Machine-learning estimates, not calculations

At the surrogate HSE06 level, a N-on-O substitution paired with a Hf-on-O antisite defect in monoclinic HfO2 shows a binding energy (positive if they attract) (Hf_O(+2) + N_O(-1) → Hf_O–N_O(+1)) of 1.78 eV.